All values below are estimates from a machine-learned model of what the named method would give, not calculations or measurements. Some random noise has been added.

For a pair of adjacent defects in GaN (P63mc) comprising Sb occupying one Ga site and the Co-on-Ga substitution (remark: all defects neutral), the ML-estimated HSE06 defect-pair binding energy is about 0.79 eV.
Evaluating the neutral complex binding energy for Mg at a site normally held by B adjacent to the Ta_i defect in BAs with ML-estimated HSE06 gives 2.0 eV.
In ML-estimated HSE06, the pair binding energy (neutral charge states, negative if unbound) associated with a single As atom replacing O next to substitutional Bi on the O site in fluorite CeO2 is 0.5 eV.
If ML-estimated HSE06 is used for one Sb atom in place of a host Al atom and substitutional F on the O site on neighbouring sites in Al2O3 (R-3c), the resulting pair dissociation energy (energy needed to split the neutral pair into isolated neutral defects) is 1.55 eV.
In this work, the complex binding energy (sum of the two neutral formation energies minus that of the neutral pair) for a pair of adjacent defects in MgO (Fm-3m) comprising the V_O defect and Sc substituting for Mg at the ML-estimated HSE06 level is about 0.6 eV.
This section concerns a vacant S site and Cl substituting for S in adjacent positions in the bulk 2H-WS2 lattice, whose pair dissociation energy (energy needed to split the neutral pair into isolated neutral defects) in ML-estimated HSE06 is 0.4 eV.
Density functional theory with ML-estimated HSE06 puts the association energy (energy released on pairing, with all species neutral) for vanadium at an interstitial site immediately neighbouring Cl at a site normally held by N in wurtzite AlN at about -0.1 eV.
ML-estimated HSE06 puts the binding energy (drop in energy from two distant neutral defects to one neutral pair) for Si3N4 (P63/m) with one Ag atom in an interstitial position sitting right next to a single Cd atom replacing Si at 4.8 eV.
For the defect-pair binding energy (all species neutral, positive for attraction) for a complex of Nb occupying one Si site and the Te-on-O substitution at nearest-neighbour separation in zircon, ZrSiO4, the ML-estimated HSE06 value is 0.47 eV.
What does ML-estimated HSE06 give for the pair binding energy (neutral charge states, negative if unbound) of the 1NN complex of one H atom in place of a host Te atom with one W atom in place of a host Zn atom in ZnTe? 0.7 eV.
Entry for substitutional Nb on the Ga site as a nearest neighbour of a single H interstitial in zinc-blende GaAs: ML-estimated HSE06 pair binding strength (energy by which the neutral pair lies below its separate neutral constituents) = 1.4 eV.
